Rough figures, taken from calculations and perturbed at random.

For Sc replacing Ga or In at the interface of In$_{0.25}$Ga$_{0.75}$As grown on GaAs(001) (at a coverage of 1.56 × 10¹⁴ atoms cm⁻²), the ΔE$_{seg}$ (In$_{0.25}$Ga$_{0.75}$As bulk → interface) expected from approximate DFT-r2SCAN is 0.06 eV.
At the approximate DFT-r2SCAN level, the ΔE$_{seg}$ (Si$_{0.5}$Ge$_{0.5}$ bulk → interface) for the F interstitial at the interface between Si$_{0.5}$Ge$_{0.5}$ and the Si(001) substrate (at a coverage of 0.84 × 10¹⁴ atoms cm⁻²) (remark: the alloy is an ordered stand-in) is about 0.14 eV.
As for Al replacing Ge or Si at the interface between Si$_{0.5}$Ge$_{0.5}$ and the Si(111) substrate (at a coverage of 0.65 × 10¹⁴ atoms cm⁻²) (remark: the alloy is an ordered stand-in), the ΔE$_{seg}$ (Si$_{0.5}$Ge$_{0.5}$ bulk → interface) with approximate DFT-r2SCAN comes out at about 0.07 eV.
For the segregation energy relative to bulk germanium of the Si$_{0.5}$Ge$_{0.5}$/Ge(001) heterojunction with an interfacial Ge or Si atom replaced by Sn (at a coverage of 1.55 × 10¹⁴ atoms cm⁻²) (remark: the alloy is an ordered stand-in), approximate DFT-HSE06 yields about -0.04 eV.
Note that the approximate DFT-HSE06 segregation energy relative to bulk germanium for the Ge/Si(110) heterojunction with Pb on an interfacial Ge or Si site (at a coverage of 1.59 × 10¹⁴ atoms cm⁻²) is 0.02 eV.
